Surrogate-model predictions

ML-r2SCAN+rVV10 run on hexagonal MoTe₂(0001) with a MgH₂(100) overlayer finished: ideal work of separation = 0.2 J/m²
ML-r2SCAN+rVV10 run on AuSn₄(010) with a hexagonal NbN(101̄0) overlayer finished: ideal work of separation = 1 J/m²
ML-r2SCAN+rVV10 run on LiF(100) with an Ag(111) overlayer (remark: this method failed a lab check: work of separation) finished: ideal work of separation = 0.3 J/m²
ML-r2SCAN+rVV10 run on CuAu₃(111) with a Na(110) overlayer finished: ideal work of separation = 1.6 J/m²
ML-r2SCAN+rVV10 run on RbO(001) with a cubic CdSe(110) overlayer finished: ideal work of separation = 0.3 J/m²
ML-r2SCAN+rVV10 run on CaTi₂O₄(001) with a ScNi₂(100) overlayer finished: ideal work of separation = 2.6 J/m²
ML-r2SCAN+rVV10 run on SrHfO₃(010) with a TmTl(100) overlayer (remark: this method failed a lab check: work of separation) finished: ideal work of separation = 2.1 J/m²
ML-r2SCAN+rVV10 run on Ru(0001) with a Hf₃Ge₂(100) overlayer finished: ideal work of separation = 4.2 J/m²
ML-r2SCAN+rVV10 run on Pnma MoO3(100) on R-3m RbYS2(0001) finished: ideal work of separation = 0.5 J/m²
ML-r2SCAN+rVV10 run on Ti₂AlN(0001) with a MgAg(110) overlayer finished: ideal work of separation = 3.1 J/m²
ML-r2SCAN+rVV10 run on P63/mmc Zn(0001) on P42/mnm MgF2(101) (remark: this method failed a lab check: work of separation) finished: ideal work of separation = 0.3 J/m²
ML-r2SCAN+rVV10 run on Be(0001) on Ta2O5(110) (B-type pentoxide structure) (remark: this method failed a lab check: a work of adhesion's change between two substrates) finished: ideal work of separation = 1.1 J/m²
ML-r2SCAN+rVV10 run on I4/mcm Cr5B3(001) on P4/nmm BiOF(001) (remark: this method failed a lab check: work of separation) finished: ideal work of separation = 1.6 J/m²
ML-r2SCAN+rVV10 run on K₂SnCl₆(110) with a PtAl(110) overlayer (remark: this method failed a lab check: work of separation) finished: ideal work of separation = 1.2 J/m²
ML-r2SCAN+rVV10 run on ZnTe(100) with a TiC(100) overlayer (remark: this method failed a lab check: work of separation) finished: ideal work of separation = 0.9 J/m²
ML-r2SCAN+rVV10 run on CrO₂(110) with a PdAs₂(100) overlayer finished: ideal work of separation = 1.4 J/m²